Q: What does ML-DFT (r2SCAN) give for melt-quenched amorphous ZrO2-SiO2-MgO (31 mol% SiO2 and 13 mol% MgO, balance ZrO2) (remark: a learned potential made the glass)?
A: The static dielectric constant is 14.

Task: estimate the ML-DFT (r2SCAN) result for melt-quenched amorphous HfO2-Ta2O5-GeO2-TiO2 (22.1 mol% GeO2, 19.8 mol% TiO2 and 16.3 mol% Ta2O5, balance HfO2) (remark: a learned potential made the glass).
Answer: static dielectric constant 17

Q: What does ML-DFT (r2SCAN) give for melt-quenched amorphous Si0.61La0.24Al0.15O1.2N0.4 (remark: a learned potential made the glass)?
A: The static dielectric constant is 11.

Q: What does ML-DFT (r2SCAN) give for amorphous Nb63Ga37 oxide (remark: a learned potential made the glass)?
A: The static dielectric constant is 16.

Q: What does ML-DFT (r2SCAN) give for melt-quenched amorphous ZrO2-Ta2O5-La2O3-HfO2 (12.8 mol% HfO2, 8.1 mol% Ta2O5 and 8.1 mol% La2O3, balance ZrO2) (remark: a learned potential made the glass)?
A: The static dielectric constant is 23.

Q: What does ML-DFT (r2SCAN) give for melt-quenched amorphous Se63Al23Ge14 (remark: a learned potential made the glass)?
A: The static dielectric constant is 9.

Task: estimate the ML-DFT (r2SCAN) result for melt-quenched amorphous Al0.65Si0.35O0.93N0.5 (remark: a learned potential made the glass).
Answer: static dielectric constant 8

Task: estimate the ML-DFT (r2SCAN) result for melt-quenched amorphous Te59Si29Sb12 (remark: a learned potential made the glass).
Answer: static dielectric constant 14

Task: estimate the ML-DFT (r2SCAN) result for amorphous Ge33Te60S7 (remark: a learned potential made the glass).
Answer: static dielectric constant 25

Task: estimate the ML-DFT (r2SCAN) result for melt-quenched amorphous Se86Ge9S5 (remark: a learned potential made the glass).
Answer: static dielectric constant 8

Q: What does ML-DFT (r2SCAN) give for amorphous Ba41Sb7Se52 (remark: a learned potential made the glass)?
A: The static dielectric constant is 18.

Task: estimate the ML-DFT (r2SCAN) result for melt-quenched amorphous SiO2-TiO2-Al2O3-ZrO2 (25.3 mol% TiO2, 9.9 mol% Al2O3 and 8.8 mol% ZrO2, balance SiO2) (remark: a learned potential made the glass).
Answer: static dielectric constant 7.5

Task: estimate the ML-DFT (r2SCAN) result for a-Si₁₆.₉Hf₁₄.₄Mg₃.₉O₆₁.₆N₃.₂ (remark: a learned potential made the glass).
Answer: static dielectric constant 10

Task: estimate the ML-DFT (r2SCAN) result for amorphous Sb63Ca37 oxynitride with 23% N (remark: a learned potential made the glass).
Answer: static dielectric constant 18

Task: estimate the ML-DFT (r2SCAN) result for melt-quenched amorphous GeO2-ZnO-SnO2 (41 mol% ZnO and 17 mol% SnO2, balance GeO2) (remark: a learned potential made the glass).
Answer: static dielectric constant 11

Q: What does ML-DFT (r2SCAN) give for melt-quenched amorphous Se45Ge26Si16S13 (remark: a learned potential made the glass)?
A: The static dielectric constant is 11.

Task: estimate the ML-DFT (r2SCAN) result for melt-quenched amorphous Ga2O3/SiO2-doped ZnO (3.6 mol% Ga2O3 and 2.1 mol% SiO2) (remark: a learned potential made the glass).
Answer: static dielectric constant 12

Q: What does ML-DFT (r2SCAN) give for melt-quenched amorphous SiO2-Na2O-B2O3 (19.7 mol% Na2O and 7.6 mol% B2O3, balance SiO2) (remark: a learned potential made the glass)?
A: The static dielectric constant is 5.2.

Task: estimate the ML-DFT (r2SCAN) result for melt-quenched amorphous In2O3-doped SiO2 (3.6 mol% In2O3) (remark: a learned potential made the glass).
Answer: static dielectric constant 4.3

Task: estimate the ML-DFT (r2SCAN) result for amorphous H43Si20Br24O13 at 2.102 g/cm³ (remark: a learned potential made the glass).
Answer: static dielectric constant 6.4

Q: What does ML-DFT (r2SCAN) give for melt-quenched amorphous HfO2-Y2O3-SiO2-Al2O3 (23.1 mol% Y2O3, 23.1 mol% SiO2 and 5.1 mol% Al2O3, balance HfO2) (remark: a learned potential made the glass)?
A: The static dielectric constant is 15.

Q: What does ML-DFT (r2SCAN) give for melt-quenched amorphous In2O3-SnO2-HfO2 (25.8 mol% SnO2 and 12.9 mol% HfO2, balance In2O3) (remark: a learned potential made the glass)?
A: The static dielectric constant is 16.

Task: estimate the ML-DFT (r2SCAN) result for melt-quenched amorphous Ge42Te32S26 (remark: a learned potential made the glass).
Answer: static dielectric constant 19

Task: estimate the ML-DFT (r2SCAN) result for melt-quenched amorphous HfO2-La2O3-Y2O3 (23 mol% La2O3 and 12.2 mol% Y2O3, balance HfO2) (remark: a learned potential made the glass).
Answer: static dielectric constant 21

Q: What does ML-DFT (r2SCAN) give for melt-quenched amorphous GeO2-Nb2O5 (27.4 mol% Nb2O5, balance GeO2) (remark: a learned potential made the glass)?
A: The static dielectric constant is 10.

Task: estimate the ML-DFT (r2SCAN) result for amorphous Al70Ba20Si10 oxynitride with 32% N (remark: a learned potential made the glass).
Answer: static dielectric constant 10

Task: estimate the ML-DFT (r2SCAN) result for amorphous Ga32La27Se41 (remark: a learned potential made the glass).
Answer: static dielectric constant 21

Q: What does ML-DFT (r2SCAN) give for melt-quenched amorphous Ta2O5-Bi2O3-Ga2O3 (16 mol% Bi2O3 and 15 mol% Ga2O3, balance Ta2O5) (remark: a learned potential made the glass)?
A: The static dielectric constant is 19.

Q: What does ML-DFT (r2SCAN) give for melt-quenched amorphous P58Ge30As12 (remark: a learned potential made the glass)?
A: The static dielectric constant is 15.

Task: estimate the ML-DFT (r2SCAN) result for melt-quenched amorphous HfO2-SiO2-ZnO (35 mol% SiO2 and 27 mol% ZnO, balance HfO2) (remark: a learned potential made the glass).
Answer: static dielectric constant 11

Task: estimate the ML-DFT (r2SCAN) result for melt-quenched amorphous As48S47Si5 (remark: a learned potential made the glass).
Answer: static dielectric constant 9

Task: estimate the ML-DFT (r2SCAN) result for melt-quenched amorphous La48Ga22S15Se15 (remark: a learned potential made the glass).
Answer: static dielectric constant 22